Estimated by a model fitted to DFT

crystal  space group  system  functional  result
wurtzite GaN  P63mc  B_Ga-C_i pair  surrogate HSE06  reaction energy gain for B_Ga(0) + C_i(0) → B_Ga–C_i(0) 1.73 eV
polar orthorhombic HfO2  -  nearest-neighbor pair of Si substituting for O and Al on the Hf site  ML-estimated HSE06  stabilization energy of the pair in Al_Hf(-1) + Si_O(-2) → Al_Hf–Si_O(-3) 0.34 eV
bulk 2H-MoS2  -  Al_Mo-Si_S pair  estimated HSE06  binding energy associated with Al_Mo(-2) + Si_S(0) → Al_Mo–Si_S(-2) 0.52 eV
bixbyite Y2O3  -  Sr on the Y site beside substitutional Al on the Y sublattice  estimated HSE06  complex binding energy, Al_Y(-1) + Sr_Y(-1) → Al_Y–Sr_Y(-2) -0.04 eV